These calculated values have been blurred a little, so none is exact

polar orthorhombic HfO2 [Pca21], Mg on the Hf sublattice paired with a single N atom replacing O at nearest-neighbour distance | approximate HSE06 (remark: the host may rearrange around Mg_Hf(0)) | binding energy for Mg_Hf(0) + N_O(+3) → Mg_Hf–N_O(+3): 3.27 eV
HfZrO4 [Pc], N on O's site next to a vacancy of O, an ordered alloy | approximate HSE06 (remark: N_O–v_O(+5) may not be converged; a level of N_O–v_O may be missing) | pair binding energy at total charge +5: -0.26 eV
4H-SiC [P63mc], S on C's site next to vanadium (V, which isn't a vacancy) on Si's site | approximate HSE06 | E_bind for (S_{C}-vanadium_{Si})^+ from S_{C}^2+ + vanadium_{Si}^- (energy released on pairing): 1.68 eV
Si-I, Sn in place of one Si atom next to a Li_i interstitial | approximate HSE06 | charge-conserving binding energy for Sn_Si(0) + Li_i(+1) → Sn_Si–Li_i(+1): -0.28 eV
monoclinic ZrO2, empty O lattice site as a nearest neighbour of a vacant Zr site | approximate HSE06 | ε(-2/-3) referenced to the valence band edge: 4.94 eV
α-Al2O3, C in place of one Al atom next to C on the O site | approximate HSE06 (remark: a level of C_Al–C_O may be missing) | thermodynamic +3/0 level above the valence band: 2.81 eV
β-Si3N4 [P63/m], carbon in place of one silicon atom next to a H_i interstitial | approximate HSE06 | binding energy of the +1 complex: 1.14 eV
monoclinic Ga2O3, Be atom occupying a Ga site paired with C substituting for O | approximate HSE06 | stabilization energy of the pair in Be_Ga(-1) + C_O(0) → Be_Ga–C_O(-1): -0.75 eV
α-quartz SiO2, S_O-H_i pair | approximate HSE06 (remark: the host may rearrange around S_O–H_i(+2)) | binding energy of the complex formed via S_O(+1) + H_i(+1) → S_O–H_i(+2): -1.09 eV